orthorhombic ditungsten carbide (010) on a post-perovskite CaPtO3 (110) substrate / ML-r2SCAN+rVV10 with HSE06 band edges (remark: this method failed a lab check) / electron barrier: 1.92 eV
I4/mcm W2B(001) on Fd-3m C(110) / ML-r2SCAN+rVV10 with HSE06 band edges (remark: this method failed a lab check) / electron barrier: 4.29 eV
titanium disilicide (111) (Fddd) on a hexagonal cadmium sulfide (10-10) substrate / ML-r2SCAN+rVV10 with HSE06 band edges (remark: this method failed a lab check) / electron barrier: 0.35 eV
β-Mo2N (001) on a half-Heusler TmNiSb (100) substrate, fit 3 / ML-r2SCAN+rVV10 with HSE06 band edges (remark: this method failed a lab check; 4f levels left out) / electron barrier: 0.18 eV
rhombohedral Pt3Te4 (0001) on a tetragonal lanthanum oxybromide (001) substrate / ML-r2SCAN+rVV10 with HSE06 band edges (remark: this method failed a lab check) / electron barrier: 2.09 eV
Cmcm Y3Ge4(001) on R-3c TeO3(10-11) / ML-r2SCAN+rVV10 with HSE06 band edges (remark: this method failed a lab check) / electron barrier: -0.43 eV
antiperovskite Ti3AlN (110) on a tetragonal Ga2AsP (100) [zincblende (110)] substrate / ML-r2SCAN+rVV10 with HSE06 band edges (remark: this method failed a lab check) / electron barrier: 1.10 eV
cubic thorium mononitride (111) on a rhombohedral KErS2 (0001) substrate / ML-r2SCAN+rVV10 with HSE06 band edges (remark: this method failed a lab check; 4f levels left out) / electron barrier: 2.88 eV
P-421c Pd4S(001) on Ia-3 In2O3(110) / ML-r2SCAN+rVV10 with HSE06 band edges (remark: this method failed a lab check) / electron barrier: 0.15 eV
fluorite-type nickel disilicide (110) on an orthorhombic Cd2GeAs4 (101) substrate, fit 3 / ML-r2SCAN+rVV10 with HSE06 band edges (remark: this method failed a lab check) / electron barrier: 0.54 eV
titanium disilicide (010) (Cmcm) on a β-Zr2N2S (0001) substrate / ML-r2SCAN+rVV10 with HSE06 band edges (remark: this method failed a lab check) / electron barrier: -0.15 eV
Im-3m Nb(110) on Fm-3m BaSe(100) / ML-r2SCAN+rVV10 with HSE06 band edges (remark: this method failed a lab check) / electron barrier: 0.11 eV
hexagonal rhenium (0001) on a cubic strontium oxide (100) substrate / ML-r2SCAN+rVV10 with HSE06 band edges (remark: this method failed a lab check) / electron barrier: 1.53 eV
cubic hafnium dodecaboride (111) on a cubic germanium (100) substrate / ML-r2SCAN+rVV10 with HSE06 band edges (remark: this method failed a lab check) / electron barrier: 0.66 eV
tetragonal tantalum phosphide (103) on a 6H silicon carbide (10-10) substrate / ML-r2SCAN+rVV10 with HSE06 band edges (remark: this method failed a lab check) / electron barrier: 1.25 eV
trigonal platinum diselenide (0001) on a tetragonal tellurium dioxide (101) substrate / ML-r2SCAN+rVV10 with HSE06 band edges (remark: this method failed a lab check) / electron barrier: 2.01 eV
C15 NdMg2 (100) on a hexagonal YCuO2 (10-10) substrate / ML-r2SCAN+rVV10 with HSE06 band edges (remark: this method failed a lab check; 4f levels left out) / electron barrier: 1.13 eV
P21/m Nb2Se3(10-1) on P63/mmc MnTe(0001) / ML-r2SCAN+rVV10 with HSE06 band edges (remark: this method failed a lab check) / electron barrier: 0.55 eV
hexagonal YCu5 (0001) on a tetragonal zinc fluoride (101) substrate / ML-r2SCAN+rVV10 with HSE06 band edges (remark: this method failed a lab check) / electron barrier: 1.08 eV
orthorhombic Cu3Sn (021) on a cubic titanium nickel tin (100) substrate / ML-r2SCAN+rVV10 with HSE06 band edges (remark: this method failed a lab check) / electron barrier: 0.03 eV
orthorhombic Ag3Sn (001) on a monoclinic CaGa4O7 (110) substrate / ML-r2SCAN+rVV10 with HSE06 band edges (remark: this method failed a lab check) / electron barrier: 1.22 eV
tetragonal Mo3B2 (201) on a rock-salt magnesium oxide (100) substrate / ML-r2SCAN+rVV10 with HSE06 band edges (remark: this method failed a lab check) / electron barrier: 3.33 eV
fcc gold (111) on an orthorhombic barium chloride (001) substrate / ML-r2SCAN+rVV10 with HSE06 band edges (remark: this method failed a lab check) / electron barrier: 3.48 eV
I4/mmm In(101) on R3c LiTaO3(11-20) / ML-r2SCAN+rVV10 with HSE06 band edges (remark: this method failed a lab check) / electron barrier: 0.68 eV